Machine-learning estimates for materials that may not exist (not simulated directly)

ML-r2SCAN meta-GGA predicts that HoCo2B2 (I4/mmm) has a Debye temperature θ_D of 537 K.

ML-r²SCAN+rVV10 predicts that GeSb₆Te₁₀ (R-3m) has a Debye temperature θ_D of 194 K.

ML-r²SCAN+U predicts that Sr₂MgMo₂WO₉ (P-1) has a Debye temperature θ_D of 481 K.

ML-r2SCAN meta-GGA gives BaMgHgF₆ (P-31c) a Debye temperature θ_D of 241 K.

ML-r2SCAN meta-GGA predicts that OsCoAl2 (P4/mmm) has a Debye temperature θ_D of 526 K.

ML-r2SCAN meta-GGA gives PuCo₂B₂ (I4/mmm) a Debye temperature θ_D of 451 K.

ML-r2SCAN meta-GGA predicts that NiCrRuGa (F-43m) has a Debye temperature θ_D of 423 K.

ML-r2SCAN meta-GGA gives Sc2Sr4In3 (P-3m1) a Debye temperature θ_D of 203 K.

ML-r2SCAN meta-GGA predicts that Sc3Ru4Ir (Pmmm) has a Debye temperature θ_D of 382 K.

ML-r²SCAN+U predicts that DyLa3(BO3)4 (R32) has a Debye temperature θ_D of 382 K.

ML-r²SCAN+rVV10 gives Sr₆Sn₂RhS (Fm-3m) a Debye temperature θ_D of 229 K.

ML-r2SCAN meta-GGA gives ScRhCuZn (F-43m) a Debye temperature θ_D of 253 K.

ML-r2SCAN meta-GGA predicts that Ca₅Si₆ (Cmmm) has a Debye temperature θ_D of 484 K.

ML-r2SCAN meta-GGA gives CaY₆Sc₃AgAu₂ (P-1) a Debye temperature θ_D of 235 K.

ML-r2SCAN meta-GGA gives Ni2SnSb (R-3m) a Debye temperature θ_D of 319 K.

ML-r2SCAN meta-GGA predicts that Au2In3 (P-3m1) has a Debye temperature θ_D of 148 K.

ML-r2SCAN meta-GGA predicts that Zr3VPd2C2 (P-3m1) has a Debye temperature θ_D of 390 K.

ML-r2SCAN meta-GGA predicts that Mn₄NbAlV₅Fe₂ (P2₁/c) has a Debye temperature θ_D of 467 K.

ML-r2SCAN meta-GGA gives Y₃Hf₂TaN₆ (Pmmm) a Debye temperature θ_D of 573 K.

ML-r2SCAN meta-GGA gives Na₂Hf₇Ga₆N₄ (Fd-3m) a Debye temperature θ_D of 375 K.

ML-r2SCAN meta-GGA gives Mg2VCo2 (Immm) a Debye temperature θ_D of 407 K.

ML-r2SCAN meta-GGA predicts that Ni6FeGeS8 (F-43m) has a Debye temperature θ_D of 360 K.

ML-r2SCAN meta-GGA gives Co2Ni2Pd (I4/mmm) a Debye temperature θ_D of 454 K.

ML-r²SCAN+rVV10 gives Ca₇Ga₄Bi₉ (Pmmn) a Debye temperature θ_D of 190 K.